Task: estimate the ML-HSE06 + spin-orbit coupling result for the In$_{0.5}$Ga$_{0.5}$P/In$_{0.3125}$Al$_{0.6875}$As$_{0.9375}$Sb$_{0.0625}$ heterojunction on InP(001).
Answer: predicted E$_g$(second layer) 1.59 eV

Q: What does ML-HSE06 + spin-orbit coupling give for In0.3125Al0.6875As0.4375Sb0.5625/In0.125Al0.875As0.125Sb0.875 on InP(110)?
A: The predicted E$_g$(second layer) is 0.94 eV.

Task: estimate the ML-HSE06 + spin-orbit coupling result for In0.5625Ga0.4375As/In0.6875Al0.25Ga0.0625As on GaAs0.0625Sb0.9375(001).
Answer: predicted E$_g$(second layer) 0.66 eV

Q: What does ML-HSE06 + spin-orbit coupling give for the Al$_{0.5625}$Ga$_{0.4375}$Sb/In$_{0.4375}$Al$_{0.5625}$As heterojunction on In$_{0.5}$Ga$_{0.5}$Sb(001)?
A: The predicted E$_g$(second layer) is 0.470 eV.

Task: estimate the ML-HSE06 + spin-orbit coupling result for the ZnTe/Al$_{0.8125}$Ga$_{0.1875}$Sb heterojunction on GaSb(110).
Answer: predicted E$_g$(second layer) 1.34 eV

Q: What does ML-HSE06 + spin-orbit coupling give for the Hg$_{0.1875}$Cd$_{0.25}$Mg$_{0.5625}$Te/MgTe heterojunction on In$_{0.25}$Al$_{0.75}$Sb(001)?
A: The predicted E$_g$(second layer) is 2.97 eV.

Task: estimate the ML-HSE06 + spin-orbit coupling result for the AlAs$_{0.625}$Sb$_{0.375}$/In$_{0.125}$Al$_{0.875}$As heterojunction on Ga$_{0.25}$Al$_{0.75}$As(001).
Answer: predicted E$_g$(second layer) 1.91 eV

Task: estimate the ML-HSE06 + spin-orbit coupling result for the Hg$_{0.5}$Cd$_{0.5}$S/In$_{0.5625}$Al$_{0.4375}$As heterojunction on GaAs(001).
Answer: predicted E$_g$(second layer) 1.36 eV